Zn4CuGa5 (I4/mmm, No. 139) was studied in ML-r2SCAN, where its bulk modulus B_0 equals 79 GPa.